Calculated results with some random noise added

Crystal & System & Functional & Remark & Ε(+8/+6) referenced to the valence band edge [eV] \\
\hline
baddeleyite-type HfO2 & S replacing an O atom & approximate HSE06 & S_O(+8) may not be converged; the host may rearrange around S_O(+6); S_O(+6) may not be converged & 0.4 \\